{"compound": "ZrCr2/Si(110)", "method": "ML-r²SCAN with HSE06 band edges", "remark": "this method failed a lab check", "n-SBH [eV]": 0.37}
{"compound": "YB12/3C-SiC(001)", "method": "ML-r²SCAN with HSE06 band edges", "remark": "this method failed a lab check", "n-SBH [eV]": 0.48}
{"compound": "LaPt2/AlGaN2(10-10)", "method": "ML-r²SCAN with HSE06 band edges", "remark": "this method failed a lab check", "n-SBH [eV]": 2.42}
{"compound": "Cr3Ge/c-BN(001)", "method": "ML-r²SCAN with HSE06 band edges", "remark": "this method failed a lab check", "n-SBH [eV]": 3.27}
{"compound": "CaAg/AlN(0001)", "method": "ML-r²SCAN with HSE06 band edges", "remark": "this method failed a lab check", "n-SBH [eV]": 2.25}
{"compound": "YCu2/Si(111), with segregated Sb", "method": "ML-r²SCAN with HSE06 band edges", "remark": "this method failed a lab check", "n-SBH [eV]": 0.28}
{"compound": "Au2Ga on InP(001)", "method": "ML-r²SCAN with HSE06 band edges", "remark": "this method failed a lab check", "n-SBH [eV]": 0.47}
{"compound": "RuZn3 on CdTe(110)", "method": "ML-r²SCAN with HSE06 band edges", "remark": "this method failed a lab check", "n-SBH [eV]": 0.15}
{"compound": "ZrSi on ZnO(0001)", "method": "ML-r²SCAN with HSE06 band edges", "remark": "this method failed a lab check", "n-SBH [eV]": -0.79}
{"compound": "Pd3P/InAs(110)", "method": "ML-r²SCAN with HSE06 band edges", "remark": "this method failed a lab check", "n-SBH [eV]": -0.35}
{"compound": "Ti3Pt/α-Ga2O3(0001)", "method": "ML-r²SCAN with HSE06 band edges", "remark": "this method failed a lab check", "n-SBH [eV]": -0.04}
{"compound": "Hf5Ga3/InGaP2(110)", "method": "ML-r²SCAN with HSE06 band edges", "remark": "this method failed a lab check", "n-SBH [eV]": 0.74}